Estimates for ideal, clean interfaces

ML-estimated r2SCAN+rVV10 predicts that I4/mmm VNi3(112) on Fm-3m CoSi2(111) has a work of separation of 4.19 J/m2.